{"compound": "non-crystalline Si0.58B0.38Al0.04O1.79", "method": "ML-r2SCAN+rVV10", "remark": "a learned potential made the glass", "ΔE_f [eV per atom]": -2.8}
{"compound": "amorphous Si58Zn30Al12 oxide", "method": "ML-r2SCAN+rVV10", "remark": "a learned potential made the glass", "ΔE_f [eV per atom]": -2.7}
{"compound": "non-crystalline B0.46Ti0.31Y0.23O1.655", "method": "ML-r2SCAN+rVV10", "remark": "a learned potential made the glass", "ΔE_f [eV per atom]": -3.1}
{"compound": "amorphous Ga7Si14Se61Te18", "method": "ML-r2SCAN+rVV10", "remark": "a learned potential made the glass", "ΔE_f [eV per atom]": -0.2}